Estimates for ideal, clean interfaces

compound & theory & remark & result \\
\hline
Hf$_3$AlN(001) (Cmcm)/LaPd$_3$(110) (Pm$\bar{3}$m) interface & ML-predicted r2SCAN+rVV10 & - & ideal work of separation (W$_{sep}$) 3.8 J/m² \\
P63/mmc PtSb(10-11) on Fd-3m Pd13Te3(100) & ML-predicted r2SCAN+rVV10 & - & ideal work of separation (W$_{sep}$) 2.59 J/m² \\
NbGa$_3$(001) (I4/mmm)/Ta$_2$Te$_3$(20$\bar{1}$) (C2/m) interface & ML-predicted r2SCAN+rVV10 & - & ideal work of separation (W$_{sep}$) 0.73 J/m² \\
LiTl(110) (Pm$\bar{3}$m)/Hf$_5$Ge$_3$(10$\bar{1}$0) (P6$_3$/mcm) interface & ML-predicted r2SCAN+rVV10 & - & ideal work of separation (W$_{sep}$) 2.25 J/m² \\
Bi$_2$Ir$_2$O$_7$(100) (Fd$\bar{3}$m)/IrF$_3$(10$\bar{1}$4) (R$\bar{3}$c) interface & ML-predicted r2SCAN+rVV10 & this method failed a lab check: work of separation & ideal work of separation (W$_{sep}$) 1.97 J/m² \\
YB$_2$(10$\bar{1}$0) (P6/mmm)/BaMg$_2$Bi$_2$(0001) (P$\bar{3}$m1) interface & ML-predicted r2SCAN+rVV10 & this method failed a lab check: work of separation & ideal work of separation (W$_{sep}$) 2.08 J/m² \\
Nb$_3$Al$_2$C(110) (P4$_1$32)/BaTiO$_3$(11$\bar{2}$0) (R3m) interface & ML-predicted r2SCAN+rVV10 & this method failed a lab check: work of separation & ideal work of separation (W$_{sep}$) 1.99 J/m² \\
Ru$_2$Si(001) (Pnma)/ScSe(100) (Fm$\bar{3}$m) interface & ML-predicted r2SCAN+rVV10 & - & ideal work of separation (W$_{sep}$) 2.6 J/m² \\
V(110) on BN(110) (zinc blende structure) & ML-predicted r2SCAN+rVV10 & this method failed its lab check & separation work 3.52 J/m² \\
P6/mmm ScB2(11-20) on P6/mmm TaB2(10-11) & ML-predicted r2SCAN+rVV10 & - & ideal work of separation (W$_{sep}$) 2.97 J/m² \\
ScB$_{12}$(110) (Fm$\bar{3}$m)/BiAlO$_3$(11$\bar{2}$0) (R3c) interface & ML-predicted r2SCAN+rVV10 & this method failed a lab check: work of separation & ideal work of separation (W$_{sep}$) 2.78 J/m² \\
Tm(0001) (P6$_3$/mmc)/HoTl(111) (Pm$\bar{3}$m) interface & ML-predicted r2SCAN+rVV10 & - & ideal work of separation (W$_{sep}$) 2.34 J/m² \\
Ti(0001) (P6$_3$/mmc)/BaSnO$_3$(110) (Pm$\bar{3}$m) interface & ML-predicted r2SCAN+rVV10 & this method failed a lab check: work of separation & ideal work of separation (W$_{sep}$) 4.08 J/m² \\
YB$_{12}$(111) (Fm$\bar{3}$m)/CdBr$_2$(0001) (P6$_3$mc) [4H polytype] interface & ML-predicted r2SCAN+rVV10 & this method failed a lab check: work of separation & ideal work of separation (W$_{sep}$) 0.28 J/m² \\
Cu$_3$Au(111) coating on NaF(110) & ML-predicted r2SCAN+rVV10 & this method failed a lab check: a work of adhesion's change between two substrates & separation work 0.58 J/m² \\
R-3c LaAlO3(11-20) on P-3m1 Hf2N2S(0001) & ML-predicted r2SCAN+rVV10 & - & ideal work of separation (W$_{sep}$) 1.44 J/m² \\
RuO$_2$(100) (P4$_2$/mnm)/Ti$_2$InN(10$\bar{1}$0) (P6$_3$/mmc) interface & ML-predicted r2SCAN+rVV10 & - & ideal work of separation (W$_{sep}$) 2.72 J/m² \\
Sr$_3$SnO(100) (Pm$\bar{3}$m)/Ru$_2$Si(001) (Pnma) interface & ML-predicted r2SCAN+rVV10 & - & ideal work of separation (W$_{sep}$) 2.12 J/m² \\
Zn$_2$PN$_3$(100) (Cmc2$_1$)/Fe$_2$O$_3$(01$\bar{1}$2) (R$\bar{3}$c) interface & ML-predicted r2SCAN+rVV10 & - & ideal work of separation (W$_{sep}$) 2.42 J/m² \\
CaIn$_2$P$_2$(10$\bar{1}$0) (P6$_3$/mmc)/InS(010) (Pnnm) interface & ML-predicted r2SCAN+rVV10 & - & ideal work of separation (W$_{sep}$) 0.65 J/m² \\
P42/nmc HgI2(001) on Fd-3m ZnRh2O4(110) & ML-predicted r2SCAN+rVV10 & - & ideal work of separation (W$_{sep}$) 0.87 J/m² \\
PdHg(111) (P4/mmm)/Cu$_2$ZnGeTe$_4$(001) (I$\bar{4}$) interface & ML-predicted r2SCAN+rVV10 & this method failed a lab check: work of separation & ideal work of separation (W$_{sep}$) 1.62 J/m² \\
P63/mmc Cd(10-10) on P42/mnm IrO2(101) & ML-predicted r2SCAN+rVV10 & - & ideal work of separation (W$_{sep}$) 1.84 J/m² \\
NaCl(110) (Fm$\bar{3}$m)/Cu$_2$SnS$_3$(010) (Cc) interface & ML-predicted r2SCAN+rVV10 & - & ideal work of separation (W$_{sep}$) 0.64 J/m² \\
P-6m2 MoC(10-10) on R3m InSe(0001) & ML-predicted r2SCAN+rVV10 & this method failed a lab check: work of separation & ideal work of separation (W$_{sep}$) 0.31 J/m² \\
Ag$_3$PSe$_4$(010) (Pmn2$_1$)/Ag$_2$BaGeS$_4$(100) (I$\bar{4}$2m) interface & ML-predicted r2SCAN+rVV10 & - & ideal work of separation (W$_{sep}$) 0.46 J/m² \\
SmSI(0001) (R$\bar{3}$m)/Rb$_2$TeCl$_6$(111) (Fm$\bar{3}$m) interface & ML-predicted r2SCAN+rVV10 & - & ideal work of separation (W$_{sep}$) 0.17 J/m² \\
NbSe$_2$(0001) (P6$_3$/mmc)/AgAlO$_2$(10$\bar{1}$0) (P6$_3$/mmc) interface & ML-predicted r2SCAN+rVV10 & this method failed a lab check: work of separation & ideal work of separation (W$_{sep}$) 0.41 J/m² \\
Ru$_5$Si$_3$(010) (Pbam)/LaOF(101) (P4/nmm) interface & ML-predicted r2SCAN+rVV10 & this method failed a lab check: work of separation & ideal work of separation (W$_{sep}$) 1.19 J/m² \\
Ag(001) coating on N-terminated Ta$_2$N(0001) & ML-predicted r2SCAN+rVV10 & this method has passed no lab check, and failed one on pairs that react & separation work 1.38 J/m² \\
YNi$_2$(111) (Fd$\bar{3}$m)/Ta$_2$Ni(110) (I4/mcm) interface & ML-predicted r2SCAN+rVV10 & - & ideal work of separation (W$_{sep}$) 4.34 J/m² \\
Ru(10$\bar{1}$0) (P6$_3$/mmc)/SrZn$_2$As$_2$(10$\bar{1}$1) (P$\bar{3}$m1) interface & ML-predicted r2SCAN+rVV10 & this method failed a lab check: work of separation & ideal work of separation (W$_{sep}$) 2.28 J/m² \\